Machine-learning estimates for materials that may not exist.

When the Si0.8125Ge0.15625Sn0.03125/silicon heterojunction on Si0.78125Ge0.21875(001) is calculated with ML-HSE06 with spin–orbit coupling (remark: this method failed a lab check), the hole barrier from the first layer into the second is 0.18 eV.
When the Al0.625Ga0.375As/Zn0.1875Mg0.8125S heterojunction on GaAs(001) is calculated with ML-HSE06 with spin–orbit coupling (remark: this method failed a lab check), the hole barrier from the first layer into the second is 2.17 eV.
When the In0.5Al0.5As/In0.25Al0.75Sb heterojunction on GaSb(001) is calculated with ML-HSE06 with spin–orbit coupling (remark: this method failed a lab check), the hole barrier from the first layer into the second is -0.51 eV.
When InAs/In0.625Ga0.375As0.1875P0.8125 on InP(001) is calculated with ML-HSE06 with spin–orbit coupling (remark: this method failed a lab check), the hole barrier from the first layer into the second is 0.38 eV.
When the In0.125Ga0.875As0.625Sb0.375/gallium arsenide heterojunction on In0.5Al0.5As(001) is calculated with ML-HSE06 with spin–orbit coupling (remark: this method failed a lab check), the hole barrier from the first layer into the second is 0.19 eV.
When InAs0.3125P0.6875/In0.5Al0.5As on InAs0.3125P0.6875(001) is calculated with ML-HSE06 with spin–orbit coupling (remark: this method failed a lab check), the hole barrier from the first layer into the second is -0.03 eV.
When In0.25Ga0.75As/Ge on GaP0.375Sb0.625(001) is calculated with ML-HSE06 with spin–orbit coupling (remark: this method failed a lab check), the hole barrier from the first layer into the second is -0.55 eV.
We ran ML-HSE06 with spin–orbit coupling on the Si0.5Ge0.5/Si0.125Ge0.875 heterojunction on Ge(001) (remark: this method failed a lab check) and found that its hole barrier from the first layer into the second is -0.21 eV.
We ran ML-HSE06 with spin–orbit coupling on In0.4375Ga0.5625As/Al0.5Ga0.5As0.5Sb0.5 on AlP0.0625Sb0.9375(001) (remark: this method failed a lab check) and found that its hole barrier from the first layer into the second is -0.02 eV.
When the Si0.5625Ge0.4375/Ge0.9375Sn0.0625 heterojunction on Si0.125Ge0.875(110) is calculated with ML-HSE06 with spin–orbit coupling (remark: this method failed a lab check), the hole barrier from the first layer into the second is -0.56 eV.
When the In0.9375Al0.0625As0.75Sb0.25/Hg0.0625Mg0.9375Se heterojunction on In0.425Ga0.575As(001) is calculated with ML-HSE06 with spin–orbit coupling (remark: this method failed a lab check), the hole barrier from the first layer into the second is 2.03 eV.
When the In0.75Ga0.25As/Hg0.4375Zn0.5625S0.4375Se0.4375Te0.125 heterojunction on GaSb(001) is calculated with ML-HSE06 with spin–orbit coupling (remark: this method failed a lab check), the hole barrier from the first layer into the second is 0.36 eV.
When InSb/In0.0625Al0.4375Ga0.5As0.5Sb0.5 on GaSb(001) is calculated with ML-HSE06 with spin–orbit coupling (remark: this method failed a lab check), the hole barrier from the first layer into the second is 0.62 eV.
When GaAs0.4375Sb0.5625/In0.5625Ga0.4375P0.375Sb0.625 on InAs(110) is calculated with ML-HSE06 with spin–orbit coupling (remark: this method failed a lab check), the hole barrier from the first layer into the second is 0.10 eV.
When the Al0.8125Ga0.1875As0.5625P0.4375/In0.4375Ga0.5625As0.4375P0.5625 heterojunction on In0.1875Ga0.8125P(001) is calculated with ML-HSE06 with spin–orbit coupling (remark: this method failed a lab check), the hole barrier from the first layer into the second is -0.56 eV.
We ran ML-HSE06 with spin–orbit coupling on the In0.5Al0.25Ga0.25P/In0.4375Al0.5625As0.375P0.625 heterojunction on Si(001) (remark: this method failed a lab check) and found that its hole barrier from the first layer into the second is -0.09 eV.
We ran ML-HSE06 with spin–orbit coupling on In0.125Ga0.875Sb/AlAs0.3125Sb0.6875 on GaSb(001) (remark: this method failed a lab check) and found that its hole barrier from the first layer into the second is 0.59 eV.
We ran ML-HSE06 with spin–orbit coupling on the Hg0.6875Mg0.3125Se/indium arsenide heterojunction on GaSb(001) (remark: this method failed a lab check) and found that its hole barrier from the first layer into the second is -0.47 eV.
We ran ML-HSE06 with spin–orbit coupling on In0.3125Ga0.6875As0.3125Sb0.6875/Zn0.75Cd0.25Te on InAs(110) (remark: this method failed a lab check) and found that its hole barrier from the first layer into the second is 0.57 eV.
When Al0.5625Ga0.4375As0.4375Sb0.5625/In0.75Al0.25As0.25P0.75 on InP(001) is calculated with ML-HSE06 with spin–orbit coupling (remark: this method failed a lab check), the hole barrier from the first layer into the second is 0.65 eV.
We ran ML-HSE06 with spin–orbit coupling on InP/MgSe on InP(001) (remark: this method failed a lab check) and found that its hole barrier from the first layer into the second is 1.35 eV.
When the Hg0.4375Cd0.1875Mg0.375Te/Cd0.125Mg0.875Te heterojunction on InP(001) is calculated with ML-HSE06 with spin–orbit coupling (remark: this method failed a lab check), the hole barrier from the first layer into the second is 0.63 eV.
We ran ML-HSE06 with spin–orbit coupling on the Al0.0625Ga0.9375As0.0625Sb0.9375/In0.375Ga0.625As0.0625Sb0.9375 heterojunction on GaSb(001) (remark: this method failed a lab check) and found that its hole barrier from the first layer into the second is -0.13 eV.
We ran ML-HSE06 with spin–orbit coupling on the Al0.375Ga0.625As0.8125P0.1875/Si0.25Ge0.75 heterojunction on Al0.6875Ga0.3125P(001) (remark: this method failed a lab check) and found that its hole barrier from the first layer into the second is -0.72 eV.
When the Si0.25Ge0.75/Si0.90625Sn0.09375 heterojunction on GaAs(110) is calculated with ML-HSE06 with spin–orbit coupling (remark: this method failed a lab check), the hole barrier from the first layer into the second is 0.29 eV.
When the In0.75Al0.25As/GaAs0.0625Sb0.9375 heterojunction on InAs(001) is calculated with ML-HSE06 with spin–orbit coupling (remark: this method failed a lab check), the hole barrier from the first layer into the second is -0.63 eV.
We ran ML-HSE06 with spin–orbit coupling on the GaAs0.4375Sb0.5625/In0.25Al0.75As0.1875P0.8125 heterojunction on InP(001) (remark: this method failed a lab check) and found that its hole barrier from the first layer into the second is 0.97 eV.
We ran ML-HSE06 with spin–orbit coupling on AlSb/In0.25Al0.75As0.1875Sb0.8125 on InAs(001) (remark: this method failed a lab check) and found that its hole barrier from the first layer into the second is -0.05 eV.
When the MgS0.875Te0.125/GaAs0.8125P0.1875 heterojunction on In0.0625Ga0.9375As(001) is calculated with ML-HSE06 with spin–orbit coupling (remark: this method failed a lab check), the hole barrier from the first layer into the second is -1.55 eV.
When In0.1875Ga0.8125As0.6875Sb0.3125/In0.25Al0.75As0.5Sb0.5 on InP(001) is calculated with ML-HSE06 with spin–orbit coupling (remark: this method failed a lab check), the hole barrier from the first layer into the second is 0.16 eV.
We ran ML-HSE06 with spin–orbit coupling on the In0.6875Al0.3125As0.875P0.125/In0.3125Al0.6875As heterojunction on InP(001) (remark: this method failed a lab check) and found that its hole barrier from the first layer into the second is 0.11 eV.
We ran ML-HSE06 with spin–orbit coupling on the In0.0625Ga0.9375Sb/In0.4375Al0.1875Ga0.375As0.9375Sb0.0625 heterojunction on InP(001) (remark: this method failed a lab check) and found that its hole barrier from the first layer into the second is 0.89 eV.